Surrogate-model predictions for known or invented materials (not calculations).

With ML-RPBE, we obtain for the Cu2PdSn (010) surface in Pmn21 an Ead of H using RPBE of -0.11 eV.

With ML-HSE06 + spin-orbit coupling, we obtain for an Al0.5In0.5As/Ga0.8125In0.1875Sb heterostructure, coherently strained to (001)-oriented InAs (remark: this method failed a lab check) a hole barrier from the first layer into the second layer of -0.82 eV.

With ML-r²SCAN, we obtain for In2Ga4Cu10Si in Cmcm an estimated electronic band gap of 0.00 eV.

Calculations on triclinic HfZrO4 (001) [baddeleyite (001)] on top of PbTe (100) with ML-r2SCAN+rVV10 with HSE06 band edges yield a hole barrier from the film into the substrate of -3.27 eV.

With ML-r²SCAN, we obtain for Fe3NiP3 in Pnma an estimated electronic band gap of 0.00 eV.

With ML-HSE06, we obtain for NiPt3P8 in R-3 an electronic contribution to the dielectric constant of 18.4.

With ML-HSE06 + spin-orbit coupling, we obtain for CdSe0.75Te0.25/ZnTe on InAs(001) (remark: this method failed a lab check) a hole barrier from the first layer into the second layer of -0.42 eV.

Calculations on Co2TiIn in Pmmn with ML-r²SCAN yield an estimated electronic band gap of 0.00 eV.

With ML-r2SCAN+rVV10 with HSE06 band edges, we obtain for R-3m SnSb2Te4(0001) on R-3m MgGeN2(01-12) a hole barrier from the film into the substrate of 1.30 eV.

With ML-r²SCAN, we obtain for amorphous scandium germanium aluminum oxynitride (Sc0.5Ge0.42Al0.08O1.308N0.268) (remark: a learned potential made the glass) a ΔEf of -2.57 eV/atom.

With ML-r2SCAN with HSE06's shift, we obtain for amorphous Se0.47Pb0.29Ga0.12S0.12 (remark: a learned potential made the glass; this method failed a lab check) an estimated Tauc optical gap of 1.31 eV.

With ML-r²SCAN, we obtain for the Li8CrO6 (21-31) surface in P63cm an ionization potential (IP) of 3.12 eV.

With ML-r2SCAN+rVV10, we obtain for CsTlGa2S4 in C2/c a K0 of 29.5 GPa.

Calculations on an Al0.75Ga0.25As0.6875Sb0.3125/Mg0.875Cd0.125Se heterostructure, coherently strained to (001)-oriented ZnTe with ML-HSE06 + spin-orbit coupling (remark: this method failed a lab check) yield a hole barrier from the first layer into the second layer of 1.81 eV.

Calculations on amorphous Se0.43Ge0.35Te0.22 with ML-r2SCAN+rVV10 (remark: a learned potential made the glass) yield a modulus of elasticity of 19.5 GPa.

Calculations on amorphous As51Al49 oxynitride with 8% N with an ML model of a learned potential yield a volumetric mass density of 3.46 g/cm^3.